Estimated by a model fitted to DFT

Task: estimate the surrogate HSE06 result for a calcium-for-hafnium substitution next to a gallium-for-hafnium substitution in ordered Hf0.5Zr0.5O2 in #7 (ordered alloy).
Answer: complex binding energy for Fermi level in the middle of the gap (isolated defects minus complex) -0.13 eV